formula; symmetry; system; functional; remark; result
Ti2ScC3; P63/mmc; (10-13) surface; ML-DFT (r2SCAN); -; surface energy 2.08 J/m²
Zr-doped Rh at 600 K; -; -; ML-DFT (r2SCAN); -; free energy of segregation to grain boundaries -0.56 eV
CaGaGeN3; C2221; temperature: 300; ML-DFT (r2SCAN); -; mean lattice thermal conductivity with one isotope of each element at 300 K by the Boltzmann equation in r2SCAN 14.7 W/(m K)
GaCu2Sc; Fm-3m, no. 225; -; ML-DFT (r2SCAN); -; resistivity at 300 K 17.5 μΩ cm
Mg3Al4CdAs4S4; P63mc; -; ML-DFT (r2SCAN); -; estimated band gap 2.04 eV
Na8Cd; I4/mmm; -; ML-DFT (r2SCAN); -; resistivity at 300 K 10.3 μΩ cm
Na(110) deposited on SiO2(101) (α-cristobalite type); -; -; ML-r2SCAN+rVV10; this method failed a lab check; work of separation 0.20 J/m²
Pt(001) deposited on sinoite-structured Si2N2O(010); -; -; ML-r2SCAN+rVV10 with HSE06 band edges; -; electron barrier 4.64 eV
CaSbF5; Pbcm; (100) surface, from the bulk band edges; ML-DFT (r2SCAN); -; ionization potential 7.56 eV
Ta3LuO9(10-1) surface; P2_1/m, no. 11; from the bulk band edges; ML-DFT (r2SCAN); -; ionization potential 6.88 eV
Ru5N8; C2/m, no. 12; -; ML-DFT (r2SCAN); -; shear modulus 135 GPa
SnMnZr(115) surface; P4/nmm, no. 129; -; ML-DFT (r2SCAN); -; work function 4.13 eV
Zn2CaO3; P2_1/c, no. 14; -; ML-DFT (r2SCAN); -; energy of formation -2.11 eV per atom
Na2VPdSi2O12P; Cc, no. 9; -; ML-PBE0; -; static permittivity 9.1
TiCoSi; Pnma; -; ML-DFT (PBEsol); -; shear modulus 106 GPa
InRh3Y2; P6_3/mmc, no. 194; -; ML-DFT (r2SCAN); -; shear modulus 43.9 GPa
NdAgO2; I4_1/amd, no. 141; -; ML-DFT (r2SCAN); -; static permittivity 15.6
Ni4YP2; P4_2/mnm, no. 136; -; ML-DFT (r2SCAN); -; resistivity at 300 K 41.4 μΩ cm
Pm-3m Ti3AlC(110) on P-1 Ca2V2O7(100); -; -; ML-r2SCAN+rVV10 with HSE06 band edges; this method failed a lab check; electron barrier 0.59 eV
Ra4Te3Se; Cmmm; -; ML-r2SCAN+rVV10; -; hole mass 0.85 m_e
Cd2Ca2P2Se(01-15) surface; R-3m, no. 166; -; ML-r2SCAN+rVV10; -; ionization potential 4.29 eV
junction between PbTiO3 and La0.5Y0.5ScO3, (001) orientation, at the in-plane lattice constant of KNbO3; -; -; an ML model of a dielectric-dependent hybrid with spin–orbit coupling; this method failed a lab check; hole barrier from the first layer into the second 1.09 eV
TaGe2(0001) [P6_222]/AlN(10-10) [P6_3mc] stack; -; -; ML-r2SCAN+rVV10; this method failed a lab check; work of separation 2.23 J/m²
SiO2/HfO2 (amorphous, oxide dipole layer with Be/Tm = 50/50); -; -; ML-DFT (r2SCAN); "a learned potential made the glass; this method failed a lab check; the HfO2 is largely crystalline"; threshold shift -0.133 V